Surrogate-model predictions for materials that may not exist:

When orthorhombic LiFeBr3 (Pnma) is calculated with ML-r2SCAN+U+rVV10, the hole effective mass is 4.7 m_0.

When triclinic Pb4Zn(SO4)2(OH)6 (P-1) is calculated with ML-DFT-r2SCAN, the hole effective mass is 3.8 m_0.

We ran ML-r2SCAN, averaged at 300 K, over all directions on monoclinic Sr4GdBiO8 (P2_1/c) and found that its mean hole effective mass m_h* is 4.9 m_0.

When monoclinic K3SrMg2F9 (C2/m) is calculated with ML-DFT-r2SCAN, the hole effective mass is 8.4 m_0.

When C9H13NOS2 (P21/m) is calculated with ML-r2SCAN+rVV10, the hole effective mass is 6.3 m_0.

We ran ML-r2SCAN+rVV10 on triclinic C10H22Cl2CuN2O8S2 (P-1) and found that its hole effective mass is 17.3 m_0.

We ran ML-DFT-r2SCAN on monoclinic Li2Pb2CuB4O10 (C2/c) and found that its hole effective mass is 15.4 m_0.

We ran ML-r2SCAN+rVV10 on orthorhombic RbLiPaTe3 (Cmcm) and found that its hole effective mass is 23.4 m_0.